# Values estimated by a neural network for real and hypothetical materials

palmierite-type Sr$_3$V$_2$O$_8$(0001) on tetragonal SnO$_2$(110) by ML-r2SCAN+rVV10 with HSE06 band edges -> valence offset (film less substrate) 1.7 eV
cubic NaBr(100) on orthorhombic LaFeO$_3$(100) by ML-r2SCAN+rVV10 with HSE06 band edges -> valence offset (film less substrate) -0.4 eV
Pbca ZnAs(010) on F-43m GaAs(110) by ML-r2SCAN+rVV10 with HSE06 band edges -> valence offset (film less substrate) 0.1 eV
hexagonal ScAl$_3$C$_3$(0001) on tetragonal SnO$_2$(100) by ML-r2SCAN+rVV10 with HSE06 band edges -> valence offset (film less substrate) 3.6 eV
Pnma PbCl2(001) on R-3m NaHoS2(0001), fit 3 by ML-r2SCAN+rVV10 with HSE06 band edges (remark: 4f levels left out) -> valence offset (film less substrate) -1.5 eV
F-43m BeTe(110) on P-4m2 InGaP2(112) [zincblende (110)] by ML-r2SCAN+rVV10 with HSE06 band edges -> valence offset (film less substrate) 0.1 eV
cubic Si(110) on orthorhombic Si$_2$CN$_4$(100) by ML-r2SCAN+rVV10 with HSE06 band edges -> valence offset (film less substrate) 2.2 eV
cubic LiBr(100) on rhombohedral Sb$_2$Te$_3$(0001) by ML-r2SCAN+rVV10 with HSE06 band edges -> valence offset (film less substrate) -2.3 eV
F-43m BP(100) on Fm-3m LiF(100) by ML-r2SCAN+rVV10 with HSE06 band edges -> valence offset (film less substrate) 3.8 eV
orthorhombic KO(110) on tetragonal BaTiO$_3$(110) by ML-r2SCAN+rVV10 with HSE06 band edges -> valence offset (film less substrate) 1.1 eV
Fm-3m LiBr(100) on I-42m Cu2WS4(001) by ML-r2SCAN+rVV10 with HSE06 band edges -> valence offset (film less substrate) -0.5 eV
rhombohedral Ba$_2$NF(0001) on NaCl-type TbN(100) by ML-r2SCAN+rVV10 with HSE06 band edges (remark: 4f levels left out) -> valence offset (film less substrate) -0.2 eV
C2/m Y2Si2O7(110) on C2/c BiO2(111) by ML-r2SCAN+rVV10 with HSE06 band edges -> valence offset (film less substrate) -0.1 eV
monoclinic Ag$_2$SiS$_3$(10$\bar{1}$) on monoclinic Zn$_2$V$_2$O$_7$(021) by ML-r2SCAN+rVV10 with HSE06 band edges -> valence offset (film less substrate) 2.3 eV
chalcopyrite CuBS$_2$(101) on cubic GaAs(111)A, coincidence cell 2 by ML-r2SCAN+rVV10 with HSE06 band edges -> valence offset (film less substrate) -0.7 eV
cubic SnTe(110) on wolframite-type InNbO$_4$(110) by ML-r2SCAN+rVV10 with HSE06 band edges -> valence offset (film less substrate) 4.0 eV
monoclinic YTaO$_4$(001) on rhombohedral Al$_2$O$_3$(01$\bar{1}$2), coincidence cell 2 by ML-r2SCAN+rVV10 with HSE06 band edges -> valence offset (film less substrate) 0.0 eV
orthorhombic NdRhO$_3$(100) on rhombohedral KLaO$_2$(10$\bar{1}$4), coincidence cell 2 by ML-r2SCAN+rVV10 with HSE06 band edges (remark: 4f levels left out) -> valence offset (film less substrate) 0.7 eV
cubic KMgF$_3$(110) on orthorhombic Bi$_2$TeO$_6$(110) by ML-r2SCAN+rVV10 with HSE06 band edges -> valence offset (film less substrate) -2.8 eV
B1 LiF(100) on rhombohedral YOF(0001), coincidence cell 2 by ML-r2SCAN+rVV10 with HSE06 band edges -> valence offset (film less substrate) -2.3 eV
cubic SrSe(100) on cubic BeSe(110) by ML-r2SCAN+rVV10 with HSE06 band edges -> valence offset (film less substrate) 0.8 eV
R-3m AgScO2(01-12) on I41/amd HfSiO4(101) by ML-r2SCAN+rVV10 with HSE06 band edges -> valence offset (film less substrate) 1.3 eV
emplectite BiCuS$_2$(001) on orthorhombic LaBO$_3$(101) by ML-r2SCAN+rVV10 with HSE06 band edges -> valence offset (film less substrate) 1.6 eV
P-3m1 MgCl2(0001) on P63mc ZnS(10-10) [4H polytype] by ML-r2SCAN+rVV10 with HSE06 band edges -> valence offset (film less substrate) -2.4 eV